Approximate values from a learned model for real and hypothetical materials (not first-principles results):

Formula & Space group & Case & Theory & Remark & Result \\
\hline
cesium cadmium americium selenide CsCdAmSe$_3$ & P$\bar{4}$3m, no. 215 & - & ML-HSE06 & - & estimated band gap 1.2 eV \\
intermetallic ScZnGa$_4$ & Immm, no. 71 & - & ML-r²SCAN & - & shear modulus 39 GPa \\
bilayer Fe3Te4 & - & - & ML-r2SCAN+rVV10 & this method failed a lab check & work of separation 0.39 J/m² \\
a-SiO$_2$/a-HfO$_2$ (oxide layer: 75% Ti + 25% Al) & - & - & ML-r²SCAN & a learned potential made the glass; this method failed a lab check; the HfO2 is largely crystalline & threshold shift 0.01 V \\
LaPt$_5$ contact on N-terminated diamond(100) & - & - & ML-r2SCAN with HSE06 band edges & this method failed a lab check & electron barrier 3.4 eV \\
intermetallic Sc$_3$YIn$_2$ & Pmc2$_1$, no. 26 & Vac$_{\mathrm{In}}$ (q = 0) defect, In-rich & ML-r²SCAN & - & formation energy 3.0 eV \\
Sn(100)/B-terminated TiB$_2$(0001) interface & - & - & ML-r2SCAN+rVV10 & this method failed a lab check & work of separation 2.3 J/m² \\
monolayer MoSe$_2$ on a Bi(0001) electrode & - & - & ML-r2SCAN+rVV10 & - & unrelaxed work of separation 0.3 J/m² \\
Hf5AgSn3 & P63/mcm & - & ML-r²SCAN & - & shear modulus 62 GPa \\
Y(0001) on O-ended PtCoO2(0001) (delafossite structure) & - & - & ML-r2SCAN+rVV10 & this method failed a lab check & work of separation 5.5 J/m² \\
AsO2 & I4/mmm & As migration by the vacancy mechanism, charge: 2, path: the easiest & ML-HSE06 on a learned potential's paths & - & migration barrier 1.2 eV \\
Ba$_4$In$_2$Se$_5$Te$_2$ & P4/mbm, no. 127 & N$_{\mathrm{Te}}$ defect & ML-HSE06 & further charges may be stable & transition level above valence band (0/-1) 1.3 eV \\
Y3FeO6 & Cmc21 & at 300 K & ML-r2SCAN+U & - & isotopically pure lattice thermal conductivity 5 W/(m K) \\
KNO & Pm$\bar{3}$m, no. 221 & Se$_{\mathrm{O}}$ defect & ML-DD-RSH-CAM & further charges may be stable & transition level above valence band (+1/0) 2.3 eV \\
Ca8GePtO12 & I4cm & - & ML-r²SCAN & - & estimated band gap 2.1 eV \\
AcCa$_2$O$_9$PSr$_4$ & C2, no. 5 & - & ML-r2SCAN+rVV10 & - & mean electron effective mass 1.2 electron masses \\